Machine-learning estimates, not calculations

monoclinic HfO2 (P21/c), Fe on Hf's site next to Sc on Hf's site / estimated HSE06 / binding energy Eb (energy cost of separating the pair) for neutral pair from neutral constituents: 0.56 eV
4H-silicon carbide, Feᵢ-F_C complex / estimated HSE06 / binding energy Eb (energy cost of separating the pair) for neutral pair from neutral constituents: 1.96 eV
alpha-quartz silica, Cuᵢ-B_Si complex / surrogate HSE06 / binding energy Eb (energy cost of separating the pair) for (B_Si-Cuᵢ)²⁻ formed from B_Si⁻ + Cuᵢ⁻: -0.35 eV
diamond cubic silicon (Fd3̄m, #227), Pd_Si-Ag_Si complex / estimated HSE06 / binding energy Eb (energy cost of separating the pair) for EF = Ev + Eg/2: 1.58 eV